{"formula": "Pt3Ga5", "sg": "Cmmm", "xc": "ML-r²SCAN", "DOS at E_F [per eV per atom]": 0.257}
{"formula": "CsTl2CeBr8", "sg": "P2/m", "xc": "ML-r²SCAN+rVV10", "DOS at E_F [per eV per atom]": 0.414}
{"formula": "Si3Sn3Bi2Sb2Te14", "sg": "P-6m2", "xc": "ML-r²SCAN+rVV10", "DOS at E_F [per eV per atom]": 0.155}
{"formula": "URu2Al10", "sg": "Cmcm", "xc": "ML-r²SCAN", "DOS at E_F [per eV per atom]": 0.279}
{"formula": "Ti3Fe7Pt12", "sg": "R-3m", "xc": "ML-r²SCAN", "DOS at E_F [per eV per atom]": 0.596}
{"formula": "Y2RuB6", "sg": "Pbam", "xc": "ML-r²SCAN", "DOS at E_F [per eV per atom]": 0.0705}
{"formula": "eta-carbide W4Co2C", "xc": "ML-r²SCAN", "DOS at E_F [per eV per atom]": 0.495}
{"formula": "ZrPtSr", "sg": "I4mm", "xc": "ML-r²SCAN", "DOS at E_F [per eV per atom]": 0.75}
{"formula": "EuIr3Si", "sg": "Pm-3m", "xc": "ML-r²SCAN", "DOS at E_F [per eV per atom]": 1.15}
{"formula": "KSr14La", "sg": "P4/mmm", "xc": "ML-r²SCAN", "DOS at E_F [per eV per atom]": 0.93}
{"formula": "PrCo8Cu3Ge11", "sg": "P2", "xc": "ML-r²SCAN", "DOS at E_F [per eV per atom]": 0.278}
{"formula": "Al2CuC2", "sg": "I4/mmm", "xc": "ML-r²SCAN", "DOS at E_F [per eV per atom]": 0.292}